Estimated by a model fitted to DFT

Compound & System & Method & Result \\
\hline
zinc-blende CdTe & Zr occupying one Cd site immediately neighbouring a single Ga atom replacing Cd & ML-estimated HSE06 & reaction energy gain for Ga_Cd(+1) + Zr_Cd(0) → Ga_Cd–Zr_Cd(+1) 0.11 eV \\
alpha-BeO & single Zn atom replacing Be paired with substitutional Ge on the Be site at nearest-neighbour distance & estimated HSE06 & stabilization energy of the pair in Ge_Be(-2) + Zn_Be(0) → Ge_Be–Zn_Be(-2) 0.71 eV \\